crystal  space group  system  functional  remark  result
Cu3Se2/GaSb(100) stack  -  -  ML-r2SCAN with HSE06 band edges  this method failed a lab check  electron barrier height 0.48 eV
Ni2As2Si  P6_3/mmc, hexagonal  (10-12) facet  ML-RPBE  -  RPBE adsorption energy of H -0.11 eV